Estimates for ideal, clean interfaces

C2/m MgMoO4(110) on an I-42d CuInSe2(110) substrate by surrogate r2SCAN+rVV10 -> work of separation W_sep 0.36 J m-2
C2/m CuAl(001) on a Pm-3m CsAu(110) substrate by surrogate r2SCAN+rVV10 (remark: this method failed a lab check: work of separation) -> work of separation W_sep 1.19 J m-2
P6_3/mmc Hf(10-10) on a R-3m CaGa2As2(10-14) substrate by surrogate r2SCAN+rVV10 (remark: this method failed a lab check: work of separation) -> work of separation W_sep 2.44 J m-2
Ti(0001)/TiSi2(010) (C49 type) interface by surrogate r2SCAN+rVV10 (remark: this method has passed no lab check, and failed one on pairs that react) -> work of separation W_sep 4.66 J m-2